# Neural-network predictions for known or invented materials (not simulated directly)

| Crystal | Functional | Remark | Effective work function [eV] |
|---|---|---|---|
| crystalline AlTa/amorphous Al2O3 interface | ML-r²SCAN | a learned potential made the glass; this method failed a lab check | 3.83 |
| IrPt/amorphous Al2O3 interface | ML-r²SCAN | a learned potential made the glass; this method failed a lab check | 5.26 |